- Zr(0001)/ZrSiO4(101) interface: ML-r2SCAN+rVV10 with HSE06 band edges Schottky barrier Φ_n 1.87 eV
- a-Si20.8Y11.5Al3.6O64.2: ML-r2SCAN+rVV10 (remark: a learned potential made the glass) mass density ρ_m 3.39 g/cm^3